Estimates, from a fitted model

compound | ML-estimated static relative permittivity
Os2SnC10F2O10 (P21/c) | 5.4
Fe₂Ge₃O₉ | 10
Li6Ca3Co2C8O24 | 7.6
GdTi₀.₇Ge₀.₃VO₆ | 17
Ba₁.₈₆Sr₀.₀₆Nd₀.₀₄Ce₀.₀₄MgGe₂O₇ | 9
HfBaPr₂WO₉ | 26
YMnAlO₅ | 15
Y₄N₂O₁₁ | 11